Rough figures, taken from calculations and perturbed at random

Calculations on a single Lu atom replacing Hf and one Sc atom in place of a host Hf atom on neighbouring sites in baddeleyite-type HfO2 with approximate HSE06 (remark: the host may rearrange around Lu_Hf–Sc_Hf(+1); the host may rearrange around Sc_Hf(+1)) yield a binding energy (positive if they attract) (Lu_Hf(0) + Sc_Hf(+1) → Lu_Hf–Sc_Hf(+1)) of 0.69 eV.

Calculations on C on Al's site next to Ga on Al's site in alpha-Al2O3 with approximate HSE06 yield a binding energy for C_Al(+1) + Ga_Al(0) → C_Al–Ga_Al(+1) of 0.15 eV.

Calculations on a nearest-neighbor pair of substitutional Mn on the Ga sublattice and substitutional Ge on the Ga sublattice in wurtzite GaN with approximate HSE06 yield a binding energy (attraction positive) for Ge_Ga(+1) + Mn_Ga(-1) → Ge_Ga–Mn_Ga(0) of 0.68 eV.

With approximate HSE06, we obtain for Sr on Zr's site next to a vacancy of O in monoclinic ZrO2 (P21/c) (remark: the host may rearrange around Sr_Zr–v_O(+2); the host may rearrange around Sr_Zr(0)) a defect-pair binding energy for Sr_Zr(0) + v_O(+2) → Sr_Zr–v_O(+2) of 0.66 eV.